Estimates, from a fitted model

# ML-estimated transverse acoustic velocity [m/s]; ML-estimated average atomic volume [Å^3]; ML-estimated Youngs modulus [GPa]
MgSiPd$_{5}$, 2525, 14.82, 170
In2Sb4Be4S13, 2234, 21.7, 47
Ca$_{2.99}$Mg$_{0.01}$Fe$_{1.91}$Al$_{0.09}$Si$_{3}$O$_{12}$, 4833, 10.94, 220
F, 1382, 15.15, 9
AgMg$_{2}$Ca$_{4}$SrSb$_{5}$, 2529, 28.9, 68
Sr$_{0.92}$Pt$_{4}$Sb$_{2.26}$Sn$_{9.74}$, 1782, 24.0, 80
GePb$_{2}$O$_{4}$, 1766, 17.07, 53
B$_{4}$N, 9271, 7.24, 490
bismuth indium sulfide (BiInS$_{3}$), 1883, 23.6, 53
cadmium zirconium nickel antimonide (CdZrNi$_{2}$Sb$_{2}$), 2411, 19.37, 120
rhodium potassium selenide (RhKSe$_{2}$), 2323, 22.7, 77
Hg2SmYb, 1459, 26.1, 64
B0.92Pt0.08, 5977, 7.48, 420
Zn$_{2}$CO$_{4}$, 2679, 10.99, 90
Co$_{2}$CS$_{0.94}$O$_{0.06}$ (P6$_{3}$/mmc), 3428, 10.63, 190
Ag$_{2}$Se$_{0.97}$S$_{0.03}$, 1223, 20.2, 35
gold selenide (Au$_{2}$Se$_{3}$), 1272, 23.5, 36
CrSiSe$_{3}$, 2108, 22.0, 55
Co2.7416Ni0.2384O4, 3497, 9.37, 190
Zr-In-Mo compound ZrIn$_{0.6}$Mo$_{1.4}$, 2825, 18.73, 190
Ru-Zr compound Ru$_{0.96}$Zr$_{0.04}$, 3780, 13.92, 430